About these data: all values are estimated by a machine-learned model of the named method and are neither calculated nor measured. Some random noise has been added.

[ML-r2SCAN meta-GGA] The segregation energy (dopant energy at the best interface site minus that inside the semiconductor) for a single Al interstitial in the interfacial region of rhodium silicide/silicon(100) (remark: an idealized interface) is about -2.98 eV.
What does ML-r2SCAN meta-GGA give for the solute segregation energy (energy with the dopant at its preferred interface site less that with it in the semiconductor) of an interface between zirconium disilicide and silicon(110) containing the Zn interstitial (remark: an idealized interface)? about -2.4 eV.
The ML-r2SCAN meta-GGA prediction for the segregation energy (best interface site versus semiconductor bulk, negative values favour pile-up) of an interface between niobium and germanium(100) containing a single F interstitial (remark: an idealized interface) is about -1.29 eV.
Going by ML-r2SCAN meta-GGA, the energy of segregation (dopant at the optimal interface site minus dopant in the semiconductor) for an extra Ta atom between lattice sites placed at the Nb3Ir (relaxed from COD 4124664)-on-silicon(111) interface (remark: an idealized interface) should be -2.6 eV.
For reference, the ML-r2SCAN meta-GGA dopant segregation energy (positive if the dopant prefers the semiconductor interior to every interface site) for an interface between a-Ti0.8B0.2O1.63N0.18 and SiGe(100) containing an extra Cr atom between lattice sites (remark: an idealized interface; a learned potential made the glass) is -0.2 eV.
For zirconium monogermanide on germanium(100) with one Ru atom in an interstitial position at the interface (remark: an idealized interface), we find the ML-r2SCAN meta-GGA interface segregation energy (lowest-energy interface site minus semiconductor bulk site) to be about -3.30 eV.
ML-r2SCAN meta-GGA puts the dopant segregation energy for substitutional Te at the RhSb/silicon(100) interface (remark: an idealized interface) at about -1.56 eV.
Q: What is the ML-r2SCAN meta-GGA energy of segregation (dopant at the optimal interface site minus dopant in the semiconductor) for the Ni_i defect at the buried interface of Mo3Ga-covered silicon(100) (remark: an idealized interface)? A: about -1.86 eV.
Based on ML-r2SCAN meta-GGA, the segregation energy (final minus initial energy as the dopant leaves the semiconductor interior for the best interface site) for the Hf_i defect at the silicon(111) face beneath a layer of erbium (remark: an idealized interface) is estimated at -0.81 eV.
For B occupying one Si site in the interfacial region of V3Ge (relaxed from COD 1538974)/SiGe(100) (remark: an idealized interface), the best-site segregation energy expected from ML-r2SCAN meta-GGA is -0.7 eV.
For a single Al interstitial at the junction of Yb3Ge5 (AlB2 type with ordered vacancies) and germanium(100) (remark: an idealized interface), the interface segregation energy (lowest-energy interface site minus semiconductor bulk site) at the ML-r2SCAN meta-GGA level of theory is about -2.19 eV.
The segregation energy (final minus initial energy as the dopant leaves the semiconductor interior for the best interface site) for an extra Sc atom between lattice sites where zirconium monogermanide meets silicon(100) (remark: an idealized interface), according to ML-r2SCAN meta-GGA, is -3.4 eV.
The ML-r2SCAN meta-GGA prediction for the interface segregation energy (referenced to the dopant inside the semiconductor, negative if the best interface site attracts it) of the Zn-on-Si substitution at the platinum digermanide (CaCl2 type)/silicon(100) interface (remark: an idealized interface) is -1.5 eV.
The entry for one Pt atom in an interstitial position at the interface that silicon(100) forms with a-Ta0.6Si0.4O2.3 (remark: an idealized interface; a learned potential made the glass) records the ML-r2SCAN meta-GGA interface segregation energy (lowest-energy interface site minus semiconductor bulk site) as -0.4 eV.
